Predictions of a model fitted to DFT for known or invented materials.

Compound & Space group & Method & Predicted band gap [eV] \\
\hline
BaLa$_{2}$O$_{2}$N & #164 & ML-r2SCAN meta-GGA & 0.00 \\